Machine-learning estimates, not calculations

| crystal | method | remark | work of separation [J/m²] |
|---|---|---|---|
| fcc Pt(100)/cubic ScPtSb(100) stack | ML-predicted r²SCAN+rVV10 | this method failed a lab check: work of separation | 3.48 |
| cubic Ge(100)/rhombohedral MgB9N(10-11) stack | ML-predicted r²SCAN+rVV10 | - | 2.03 |
| cubic Ir(110)/cubic ScAl3(110) stack | ML-predicted r²SCAN+rVV10 | - | 5.25 |
| Fd-3m HfMo2(100) on Fm-3m La(111) | ML-predicted r²SCAN+rVV10 | - | 3.12 |
| P4/mmm MnPt(101) on P63/mmc Ru(10-11) | ML-predicted r²SCAN+rVV10 | - | 4.55 |
| interface between Be(0001) and LiGaO2(010) (β-NaFeO2 structure) | ML-predicted r²SCAN+rVV10 | this method failed a lab check: a work of adhesion's change between two substrates | 1.61 |
| fcc Au(111)/tetragonal Pd4S(100) stack | ML-predicted r²SCAN+rVV10 | - | 2.8 |
| bcc Cs(100)/MAX-phase Ti2AlN(0001) stack | ML-predicted r²SCAN+rVV10 | - | 0.97 |